Estimated by a model fitted to DFT

When a Re-on-In substitution adjacent to an Al-on-In substitution (Re_{In}–Al_{In}) in InP is calculated with ML-estimated HSE06, the association energy (isolated defects minus complex) for Fermi energy at the valence band edge is -0.05 eV.

We ran ML-predicted HSE06 on a Sc-on-Ga substitution adjacent to a Fe-on-Ga substitution (Sc_{Ga}–Fe_{Ga}) in β-Ga2O3 and found that its association energy (isolated defects minus complex) for Fermi level at the host's own trapped hole's level is 0.11 eV.